SrLaMnSbO6 [Pc] by ML-r2SCAN+U -> elastic stiffness C11 229 GPa